# Properties predicted by machine learning

[ML-DFT (r2SCAN)] CaBi4Fe4TiO15 in Cm: spin-wave bandwidth = 90 meV
[ML-DFT (r2SCAN)] Ag6Si2O7 in C2/m: total infrared intensity = 8412 km/mol
[ML-DFT (r2SCAN)] TaCrMnC2P in P63mc: universal elastic anisotropy index = 0.165
[ML-DFT (r2SCAN)] Zn3Sb4P2Pd3Pt3 in P-62m: estimated band gap including spin-orbit coupling = 0.00 eV